Machine-learning estimates, not calculations

bixbyite Sc2O3, nearest-neighbour pair of substitutional Al on the Sc site and the O monovacancy by estimated HSE06 (remark: shallow levels aren't counted) → E_C − ε(0/-1) 0.27 eV
wurtzite GaN (space group P63mc), interstitial Cl atom directly beside the H interstitial by estimated HSE06 (remark: shallow levels aren't counted) → distance of the +2/+1 level below the conduction band 1.45 eV
hafnon, HfSiO4, Mo_Hf-Re_Hf pair by ML-predicted HSE06 (remark: shallow levels aren't counted) → transition level below conduction band (+1/0) 3.4 eV
bulk hexagonal BN, Nb_B-Li_i pair by surrogate HSE06 (remark: shallow levels aren't counted) → charge transition level (+3/+2) below the conduction band minimum 4.52 eV